Approximate values: calculated results with some random noise added.

Using approximate HSE, we find that the binding energy (positive if they attract) (between neutral defects) for an In-for-Cd substitution next to a Ga-for-Cd substitution in zinc-blende CdTe (F-43m, No. 216) is about 0.3 eV.
Note that the approximate HSE binding energy (positive if they attract) (between neutral defects) for a N-for-O substitution next to an Al-for-Hf substitution in ferroelectric orthorhombic HfO<sub>2</sub> is 1.37 eV.
Entry for a N monovacancy next to a Si-for-Ga substitution in wurtzite GaN: approximate HSE binding energy (positive if they attract) (between neutral defects) = about -0.37 eV.
The binding energy (positive if they attract) (between neutral defects) that approximate HSE assigns to a N monovacancy next to an O-for-N substitution in wurtzite AlN (P6<sub>3</sub>mc, No. 186) is 1.82 eV.
System: a Ga monovacancy next to a Ge-for-Ga substitution in wurtzite GaN; functional: approximate HSE; binding energy (positive if they attract) (between neutral defects): about 2.65 eV.
The binding energy (positive if they attract) (between neutral defects) that approximate HSE assigns to Ge on Si's site next to Ge on Si's site in 4H-SiC (P63mc) is -0.5 eV.
